Calculated results with some random noise added

Compound, Case, Functional, (2+/0) level relative to the valence band maximum [eV]
m-HfO2, nearest-neighbor S_O–Sr_Hf pair, approximate HSE06, 2.31